compound & method & mass density ρm [g/cm³] \\
\hline
amorphous Si9Ge10Te81 & an ML model of a learned potential & 5.19 \\
amorphous Si91Y9 oxynitride with 17% N & an ML model of a learned potential & 2.64 \\
Se-Sb-Si-Te glass (31 at.% Sb, 13 at.% Si and 9 at.% Te, balance Se) & an ML model of a learned potential & 4.61 \\
yttrium aluminum silicon tantalum oxide glass (Y0.7Al0.18Si0.06Ta0.06O1.59) & an ML model of a learned potential & 4.89 \\
amorphous Al62Si38 oxynitride with 20% N & an ML model of a learned potential & 2.78 \\
SiAlYON glass (17.9 at.% Si, 13.1 at.% Al, 6.3 at.% Y, 58.3 at.% O and 4.4 at.% N) & an ML model of a learned potential & 3.04 \\
amorphous Ge71Ti22Y7 oxide & an ML model of a learned potential & 3.58 \\
GeSe9 glass & an ML model of a learned potential & 4.02 \\
amorphous Ge90Al10 oxide & an ML model of a learned potential & 3.11 \\
amorphous Si49Al34Y17 oxynitride with 24% N & an ML model of a learned potential & 3.21 \\
SrSiLaON glass (32.6 at.% Sr, 10.9 at.% Si, 1.8 at.% La, 50.4 at.% O and 4.4 at.% N) & an ML model of a learned potential & 4.19 \\
S-Si glass (12 at.% Si, balance S) & an ML model of a learned potential & 1.86 \\